Q: What does ML-DFT (r2SCAN) give for a (3 1 2)-oriented Hf4N6Ti surface (Cmcm, orthorhombic)?
A: The adsorption energy of CO by r2SCAN is -1.62 eV.

Task: estimate the ML-RPBE result for a (11-20)-oriented LiPdSn2 surface (R3m, rhombohedral).
Answer: adsorption energy of N by RPBE 0.95 eV